Within ML-r²SCAN, Mg6PtBi2 (space group P-62m) is found to have a plasma energy of 4.2 eV.
the Cd2SeTe(001)/Zr2Ga interface was studied in ML-r²SCAN, where its interfacial energy equals -0.3 J/m^2.
Y2O2S (space group I4/mmm) was studied in ML-r²SCAN, where its optical permittivity ε_opt equals 5.0.
Within ML-HSE, the (110) surface of LaVO4 (space group C2221) (from the bulk band edges) is found to have an ionisation energy of 8.0 eV.